monoclinic NiHf3S6 (P2_1/m), (1 0 2) slab by ML-r2SCAN meta-GGA -> VBM depth below vacuum 5.3 eV
tetragonal Ca3Zr2O7 (I4/mmm), Zr vacancy by ML-HSE06 hybrid DFT (remark: further charges may be stable) -> transition level ε(+/0) measured from the VBM 1.2 eV